formula, symmetry, theory, universal anisotropy index A^U
Si4ZnGaC2, "P4/mmm, no. 123", ML-r2SCAN, 1.5